Estimates for ideal, clean interfaces

crystal  theory  remark  result
W(110) on VC(110) (rock salt structure)  ML-r2SCAN+rVV10  this method has passed no lab check, and failed one on pairs that react  work of interfacial separation per unit area 5.71 J m⁻²
P63/mmc AuSn(10-11) on I4/mmm Rb2HgO2(101)  ML-r2SCAN+rVV10  this method failed a lab check: work of separation  interface separation energy 0.58 J m⁻²
Ti(0001) on RuO2(110) (rutile structure)  ML-r2SCAN+rVV10  this method has passed no lab check, and failed one on pairs that react  work of interfacial separation per unit area 7.17 J m⁻²
P21212 Pd7Se4(010) on I-42d AgGaSe2(101)  ML-r2SCAN+rVV10  this method failed a lab check: work of separation  interface separation energy 1.19 J m⁻²
ScNiBi(100) deposited on GaSb(100)  ML-r2SCAN+rVV10  -  interface separation energy 1.85 J m⁻²
Pr(0001) deposited on Ti₂AlC(0001)  ML-r2SCAN+rVV10  -  interface separation energy 2.71 J m⁻²
ThTe(100) deposited on Sb₂Se₃(100)  ML-r2SCAN+rVV10  this method failed a lab check: work of separation  interface separation energy 3.38 J m⁻²
P63/mmc Ti2InN(10-10) on P-3m1 Ti2O(10-10)  ML-r2SCAN+rVV10  -  interface separation energy 3.49 J m⁻²
FePt(001) deposited on CaZn₂As₂(0001)  ML-r2SCAN+rVV10  this method failed a lab check: work of separation  interface separation energy 2.46 J m⁻²
Au(100) deposited on BaTe₃(101)  ML-r2SCAN+rVV10  this method failed a lab check: work of separation  interface separation energy 1.14 J m⁻²
SnTe(111) deposited on Ca₄As₂O(101)  ML-r2SCAN+rVV10  -  interface separation energy 1.05 J m⁻²
Pm-3m VIr3(111) on Pm-3m YbHg(111)  ML-r2SCAN+rVV10  -  interface separation energy 2.86 J m⁻²
CsCl(100) deposited on BaH₂(100)  ML-r2SCAN+rVV10  -  interface separation energy 0.43 J m⁻²
P63/mmc Re(10-10) on P-3m1 BaMg2Sb2(10-11)  ML-r2SCAN+rVV10  this method failed a lab check: work of separation  interface separation energy 1.7 J m⁻²
Nb(100) deposited on Pd₂Si(0001)  ML-r2SCAN+rVV10  -  interface separation energy 4.24 J m⁻²
Cu₂ZnSnS₄(001) deposited on LiOH(001)  ML-r2SCAN+rVV10  -  interface separation energy 0.53 J m⁻²
PdAs₂(100) deposited on V₃B₄(110)  ML-r2SCAN+rVV10  -  interface separation energy 2.59 J m⁻²
Pm-3m YMg(100) on P4/nmm PrOI(001)  ML-r2SCAN+rVV10  this method failed a lab check: work of separation  interface separation energy 0.51 J m⁻²
In(110) deposited on Ni₂Si(101)  ML-r2SCAN+rVV10  -  interface separation energy 2.31 J m⁻²
P6/mmm ThNi2(10-10) on Pmmn CrSBr(001)  ML-r2SCAN+rVV10  this method failed a lab check: work of separation  interface separation energy 0.66 J m⁻²
KrF₂(112) deposited on CsF(110)  ML-r2SCAN+rVV10  -  interface separation energy 0.46 J m⁻²
FePt(101) deposited on MoB₂(101̄4)  ML-r2SCAN+rVV10  -  interface separation energy 3.27 J m⁻²
Pm-3m MgAg(110) on Pnma BiCuS2(001)  ML-r2SCAN+rVV10  this method failed a lab check: work of separation  interface separation energy 1.17 J m⁻²
NdCd(111) deposited on Dy(0001)  ML-r2SCAN+rVV10  -  interface separation energy 2.09 J m⁻²